Learned estimates of DFT results for real and hypothetical materials (not calculations).

Calculations on Sc2ZrCu4Ge4 (Immm) with ML-r²SCAN yield a plasma energy ħω_p of 3.11 eV.
With ML-r²SCAN+rVV10, we obtain for Sb(0001) on RuO2(110) (rutile structure) (remark: this method failed a lab check) a work of separation of 1.21 J m-2.
Calculations on Zn2HfGeO6 (P-1) with ML-r²SCAN yield a CBM effective mass of 0.36 m_e.
Calculations on Ti6Cu16B7 (Fm-3m) with ML-r²SCAN yield a ΔE_f of -0.28 eV atom⁻¹.